{"compound": "O4 Sn3", "space_group": "R-3, rhombohedral", "method": "ML-r²SCAN+rVV10", "hole mass [m_e]": 0.91}
{"compound": "Y2SiO5(20-1)/AlInP2(100) [zincblende (110)] interface", "method": "ML-r²SCAN+rVV10 with HSE06 band edges", "valence offset (film less substrate) [eV]": -2.87}
{"compound": "Ag1 As2 Hf6", "space_group": "P-62m, hexagonal", "method": "ML-r2SCAN meta-GGA", "bulk modulus [GPa]": 138}
{"compound": "β-AlIn0.25Ga0.75O3/β-Al1.5Ga0.5O3 on β-Al1.5In0.25Ga0.25O3(010)", "method": "an ML model of a dielectric-dependent hybrid+SOC", "remark": "this method failed a lab check", "electron barrier from the first layer into the second [eV]": 0.95}